Within ML-DFT-r2SCAN, In$_6$SnO$_{12}$ (No. 148) (remark: without LO-TO splitting) is found to have a highest Γ-point phonon frequency of 693 cm⁻¹.